Rough figures, taken from calculations and perturbed at random

Y substituting for Hf and N at a site normally held by O side by side in monoclinic HfO2 (P21/c) was studied in approximate HSE06, where its binding energy associated with N_O(+4) + Y_Hf(-1) → N_O–Y_Hf(+3) equals 1.6 eV. Within approximate HSE06, the nearest-neighbour pair of C on the N sublattice and substitutional Ca on the Al site in wurtzite AlN (P63mc) is found to have a Fermi-level-dependent binding energy at the conduction band's bottom of -0.93 eV. Within approximate HSE06, Ta on Zr's site next to interstitial O in monoclinic ZrO2 (P21/c) is found to have a complex binding energy with E_F at the host's own trapped hole's level of -0.76 eV. Within approximate HSE06, a nearest-neighbor pair of a missing W atom and Cl at a S site in 2H-WS2 (P63/mmc) is found to have a stabilization energy of the pair in Cl_S(+1) + v_W(-1) → Cl_S–v_W(0) of 1.87 eV. Within approximate r2SCAN, diffusing Pd interstitials [0] in zinc-blende CdTe is found to have an energy barrier for diffusion (excluding formation) (in all three dimensions) of 0.37 eV. Within approximate HSE06, Hf occupying one Si site and C occupying one Si site on neighbouring sites in alpha-quartz SiO2 (P3221) (remark: C_Si–Hf_Si can rearrange into a lower defect) is found to have a binding energy of the pair in charge state +1 of 1.09 eV. B substituting for Ga and C substituting for N on neighbouring sites in wurtzite GaN was studied in approximate HSE06, where its binding energy of the 0 complex equals 0.27 eV. Within approximate r2SCAN, mobile interstitial Ga with charge +3 in MgO (Fm-3m) (rock-salt) is found to have a migration barrier (in all three dimensions) of 0.33 eV. A vacancy on the strontium site beside scandium substituting for titanium in tetragonal SrTiO3 was studied in approximate HSE06 (remark: sensitive to the host's soft mode; the perfect host can distort, which the reference lacks), where its pair binding energy for a Fermi level at the conduction band's bottom equals 0.09 eV. A nearest-neighbor pair of an O interstitial and a Si vacancy in 4H-SiC was studied in approximate HSE06 (remark: v_Si–O_i(-2) can rearrange into a lower defect; v_Si–O_i can rearrange into a lower defect; v_Si can rearrange into a lower defect), where its binding energy (attraction positive) for v_Si(-2) + O_i(0) → v_Si–O_i(-2) equals 2.43 eV. Within approximate HSE06, interstitial H next to interstitial H in tetragonal SnO is found to have a neutral binding energy of 1.51 eV. Within approximate HSE06, a nearest-neighbor pair of an extra, interstitial hydrogen atom and boron in place of one nitrogen atom in bulk hexagonal BN is found to have a ε(0/-1) referenced to the valence band edge of 2.84 eV. The Al_Hf-Sr_Hf complex in Hf0.5Zr0.5O2 in hafnia's polar orthorhombic form, with Hf and Zr in alternate (001) planes was studied in approximate HSE06 (remark: the host may rearrange around Al_Hf–Sr_Hf(0)), where its binding energy of the pair in charge state 0 equals 1.33 eV. The Fe_Y-V_Y pair carrying total charge -3 in YOF (rhombohedral, unpaired electrons: 5) was studied in approximate HSE06, where its kinetic barrier to long-range diffusion (within the (0 0 1) plane) equals 3.5 eV. Within approximate HSE06, Be on Ga's site next to Zn on Ga's site in In0.5Ga0.5As, with In and Ga in alternate (001) planes (the real alloy is mostly random) is found to have a binding energy for Be_Ga(-1) + Zn_Ga(-1) → Be_Ga–Zn_Ga(-2) of -0.44 eV. Ti interstitial carrying total charge +2 in ZnS (zinc-blende, unpaired electrons: 2) was studied in approximate HSE06, where its migration energy (in all three dimensions) equals 1.75 eV. As substituting for Ge next to a Ga atom occupying a Ge site in rutile GeO2 was studied in approximate HSE06 (remark: at or just beyond a band edge in HSE06), where its location of ε(0/-2) above the valence band edge equals 3.73 eV. Within approximate HSE06, N substituting for Si next to Au at a site normally held by Si in Si-I is found to have a binding energy evaluated at mid-gap of 1.62 eV. Within approximate HSE06, Al on Ge's site next to In on Ge's site in diamond-cubic Ge (Fd-3m) is found to have a binding energy with pair and constituents neutral of -0.34 eV. C on Si's site next to Ti on Si's site in β-Si3N4 (P63/m) was studied in approximate HSE06 (remark: some electrons of C_Si–Ti_Si(-4) may be the host's own; C_Si–Ti_Si(-4) may not be converged; C_Si(-4) can rearrange into a lower defect; some electrons of C_Si(-4) may be the host's own; C_Si(-4) may not be converged), where its binding energy when E_F lies at the conduction band's bottom equals -0.9 eV. Interstitially diffusing Ni carrying total charge 0 in AlAs (F-43m) (zinc-blende) was studied in approximate r2SCAN, where its activation energy for migration (in all three dimensions) equals 0.78 eV. Cu substituting for Ga with substitutional Zn on the Ga site as its nearest neighbour in zinc-blende GaAs (F-43m) was studied in approximate HSE06, where its energy released by the reaction Cu_Ga(0) + Zn_Ga(-1) + h⁺ → Cu_Ga–Zn_Ga(0) equals 0.14 eV. The first-neighbour pair formed by a single N atom replacing O and N occupying one O site in α-Al2O3 (R-3c) was studied in approximate HSE06, where its defect-pair binding energy for N_O(0) + N_O(0) → N_O–N_O(0) equals 0.89 eV. Within approximate HSE06, a complex of an Al atom occupying a Si site and a H interstitial in ZrSiO4 (I41/amd) is found to have a (+1/0) level measured from the valence band maximum of 0.6 eV.